ML-DFT-r2SCAN gives Sr3Bi6Os2O16 (P-1, no. 2) an electronic permittivity by r2SCAN of 6.13.

ML-r2SCAN and HSE06 gives Zn4Se3F2 (I41/amd, no. 141) an electronic permittivity of 4.72.

ML-DFT-r2SCAN gives In3AsP2 (Cc, no. 9) an electronic permittivity by r2SCAN of 10.6.

ML-DFT-HSE06 gives Ca2Zn(BO3)2 (C2/m, no. 12) an electronic permittivity of 3.13.

ML-DFT-r2SCAN predicts that ordered W0.875Mo0.125S2 (P-6m2, no. 187) has an electronic permittivity by r2SCAN of 10.7.

ML-DFT-HSE06 gives Hf2MnO6 (Cmc21, no. 36) an electronic permittivity of 5.27.

ML-DFT-r2SCAN gives Hf5O9S (P-1, no. 2) an electronic permittivity by r2SCAN of 5.11.

ML-DFT-r2SCAN predicts that AgZnInTe3 (I-42d, no. 122) has an electronic permittivity by r2SCAN of 9.1.

ML-r2SCAN and r2SCAN+rVV10 gives Mg9In14GeS32 (Cmm2, no. 35) an electronic permittivity of 5.69.

ML-DFT-HSE06 gives Nd(OH)3 (neodymium trihydroxide) (P63/m, no. 176) an electronic permittivity of 3.02.

ML-DFT-r2SCAN gives La4Pt2ThTe8 (I-4) an electronic permittivity by r2SCAN of 12.5.

ML-DFT-r2SCAN predicts that Ca2FeH6 (Fm-3m) has an electronic permittivity of 4.25.